Estimates, from a fitted model

compound | ML-estimated energy gap [electron volts]
Cs2Sr(SeO4)2 is 5.1
DyCl0.5I1.5 is 1.3
Mo0.76Sb0.24S2 is 1.5
YSe0.07S1.93 is 2.3
Ba2Mn0.99Pd0.01Ag1.86Se2O2 is 1.2
Rb4MnBr6 (R-3c) is 5.0
Ba2Nb2O7 is 3.8
Tl9Ni6ICl20 is 2.7
Te0.45C2.55O7 is 4.1
Ca0.95Mg0.05SnB2O6 is 5.3
monoclinic CuTe4Au (P21/m) is 0.11
Fe0.17ZrS1.6Se0.4 is 0.77
Tl2Si2O5 is 4.2
GaAs0.6Sb0.4 is 0.8
KCr2AgSe7 (Pnma) is 0.9
BaKSe2 is 1.9
CsSnPO5 is 4.7
Se0.87Fe0.13O2 (P42/mnm) is 2.7
orthorhombic VIO (Pmmn) is 1.8
DyFeAsO is 0.30
Cd2AgInS4 is 1.9
Pt0.97O1.5S0.5 is 2.0
NiAg2SnSe4 is 0.8
BaY2CoS5 is 1.4
EuAg0.2Na0.8AlSe3 is 2.3
BaYbCo3.68Cu0.32O7 is 1.6
OSTa is 0.57
Ca0.92Sr0.08AgP is 0.9
Gd2SO6 is 6.6
BaHgSnSe4 is 2.2
CoAg4Te2O9 is 1.9
Zr0.46Ti0.54S3 is 1.4